Properties predicted by machine learning for materials that may not exist

With ML-r²SCAN, we obtain for NaInF4 (Pnna) an E_b (electron polaron) of 200 meV. Calculations on tetragonal MgCuAu3 (No. 123) with ML-r²SCAN yield an imaginary part of the dielectric function at 633 nm of 6. Calculations on monoclinic BaIn4SnSe8 (No. 8) with ML-r2SCAN+rVV10 yield a modulus of elasticity of 30 GPa. With ML-r²SCAN, we obtain for monoclinic YHfO3 (No. 5) a largest piezoelectric shear constant d of 6 pC/N.